Surrogate-model predictions for real and hypothetical materials (not first-principles results)

ML-r²SCAN+rVV10 with HSE06 band edges run on rhombohedral GaBO3 (10-14) on a rhombohedral Sb2Te3 (0001) substrate, fit 2 finished: VBM of GaBO3 relative to Sb2Te3 = -4.4 eV